ordered K0.5Rb0.5BaPrWO6 (#148) | ML-r²SCAN | heat of formation: -2.90 eV per atom
BaSrGeS4 (#121) | ML-r2SCAN+rVV10 | heat of formation: -1.70 eV per atom
Y12Pd6Ga (#204) | ML-r²SCAN | heat of formation: -0.63 eV per atom
AuIn2GaO5 (#194) | ML-r²SCAN | heat of formation: -1.57 eV per atom